Estimated by a model fitted to DFT

surrogate r²SCAN+rVV10 predicts that TmAu(100) with a TiC(100) overlayer has a work per unit area to separate the interface into two free surfaces of 2.76 J/m2.
surrogate r²SCAN+rVV10 gives Fm-3m Pt(111) on P6/mmm BaAg5(11-21) a work per unit area to separate the interface into two free surfaces of 2.89 J/m2.
surrogate r²SCAN+rVV10 predicts that Cmc21 BaMgF4(010) on R-3m NaHoS2(10-14) has a work per unit area to separate the interface into two free surfaces of 0.7 J/m2.
surrogate r²SCAN+rVV10 predicts that V$_{3}$B$_{4}$(001) with a BaNbO$_{3}$(111) overlayer has a work per unit area to separate the interface into two free surfaces of 2.52 J/m2.